# Predictions of a model fitted to DFT for possibly hypothetical materials (not first-principles results)

* C2/m Ca3V2O8(11-2) on P-3m1 CaMg2As2(0001): ML-r2SCAN+rVV10 with HSE06 band edges valence-band edge of Ca₃V₂O₈ above that of CaMg₂As₂ -4.12 eV
* non-crystalline Sb₃₈As₃₄Se₂₈: ML-r2SCAN with HSE06's shift (remark: a learned potential made the glass; this method failed a lab check) predicted optical band gap (Tauc) 0.61 eV
* non-crystalline Se₅₅Sb₃₄Si₁₁: ML-r2SCAN+D3 (remark: a learned potential made the glass) predicted band gap E_g excluding band-tail states 1.58 eV
* a-Ba₀.₇Sb₀.₃: ML-r2SCAN (remark: a learned potential made the glass) static relative permittivity 19.1
* Y3Au2Al7 in Cmmm: ML-r2SCAN predicted band gap 0.00 eV
* BeRu₂Ta in Fm3̄m: ML-r2SCAN shear modulus 98 GPa
* Cu₃Al(021) [Pmmn]/ZrO₂(100) [Pca2₁]: ML-r2SCAN+rVV10 (remark: this method failed a lab check) interfacial work of separation 1.18 J/m^2
* non-crystalline Si₀.₅₆B₀.₄₄ (ρ = 1.719 g/cm³): ML-r2SCAN+rVV10 (remark: a learned potential made the glass) ΔE_form 0.42 eV atom⁻¹
* amorphous Fe80Hf20 oxide: ML-r2SCAN+rVV10 (remark: a learned potential made the glass) dens. 6.41 g/cc
* Pd3Pb on Si(110): ML-r2SCAN specific interface energy γ_i -0.68 J/m^2
* Si₀.₁₂₅Ge₀.₈₇₅–MgS₀.₉₃₇₅Se₀.₀₆₂₅ heterointerface, strained to Si (001): ML-HSE06+SOC (remark: this method failed a lab check) conduction-band edge of MgS₀.₉₃₇₅Se₀.₀₆₂₅ above that of Si₀.₁₂₅Ge₀.₈₇₅ 0.32 eV
* GaTlYLaO₆ in P1̄: ML-HSE06 predicted band gap 3.28 eV
* BeS in P-1, temperature: 300: ML-r2SCAN+rVV10 mean κ_lat at room temperature with no phonon–isotope scattering (r2SCAN phonon BTE) 71 W m-1 K-1
* HfGa₃ in contact with CdS(101̄0): ML-r2SCAN with HSE06 band edges (remark: this method failed a lab check) n-type Schottky barrier height 0.05 eV
* Bi₂RhNb₄ in I4/mcm: ML-r2SCAN shear modulus 55 GPa
* Al₂₀Cr₂Ca in Fd3̄m, (110) surface: ML-r2SCAN work function φ 4.15 eV
* Sn₅Sr₄BaO₁₅ in P4/mmm: ML-r2SCAN hole mass 2.15 m₀
* NbN in contact with BP(110): ML-r2SCAN with HSE06 band edges (remark: this method failed a lab check) n-type Schottky barrier height 1.36 eV
* largely disordered Ta3Zr on amorphous Al2O3: ML-r2SCAN (remark: a learned potential made the glass) rigid work of separation 3.81 J/m^2
* amorphous Si87Hf13 oxide: ML-r2SCAN (remark: a learned potential made the glass) predicted electronic band gap taking tail states into account 4.88 eV
* β-Ni₂P₂O₇: ML-PBE0 (remark: without LO-TO splitting) top zone-centre optical mode 1210 1/cm
* FeTi3TaO10 in C2/m: ML-HSE06 high-frequency relative permittivity 5.48
* In₀.₆₈₇₅Al₀.₃₁₂₅As₀.₈₇₅P₀.₁₂₅–Al₀.₅₆₂₅Ga₀.₄₃₇₅As₀.₁₂₅Sb₀.₈₇₅ heterointerface, strained to InAs (001): ML-HSE06+SOC (remark: this method failed a lab check) conduction-band edge of Al₀.₅₆₂₅Ga₀.₄₃₇₅As₀.₁₂₅Sb₀.₈₇₅ above that of In₀.₆₈₇₅Al₀.₃₁₂₅As₀.₈₇₅P₀.₁₂₅ 0.89 eV
* Ti₅SrO₁₁ in P2₁/c, native Ti interstitial: ML-r2SCAN with HSE06 band edges (remark: further charges may be stable) (0/1+) defect level above the top of the valence band 4.03 eV
* non-crystalline SiO₂-TiO₂-Y₂O₃ (21.6 mol% TiO₂ and 8.1 mol% Y₂O₃, balance SiO₂): an ML model of a learned potential dens. 2.87 g/cc
* MgCu₂TeSe₄ in Pmn2₁, Cu monovacancy: ML-DD-RSH-CAM (remark: further charges may be stable) (1-/0) defect level above the top of the valence band 0.03 eV
* CuYGeSe₃ in Cmcm, (001) surface, from the bulk band edges: ML-HSE06 VBM depth below vacuum 5.42 eV
* Cu₁₂Sc₂P₇ in P6̄: ML-r2SCAN Drude plasma frequency 1.80 eV
* Sr4FeRuO8 in Cmmm: ML-r2SCAN+U average electron effective mass 3.1 m₀
* Li5CrBr8 in Imm2: ML-r2SCAN+U and HSE06 static relative permittivity 7.5
* Ti6Ni3Ag5Sn10 in P3m1: ML-r2SCAN shear modulus 40.6 GPa
* ZnCr2CdO8 in R32: ML-HSE06 (remark: without LO-TO splitting) top zone-centre optical mode 1017 1/cm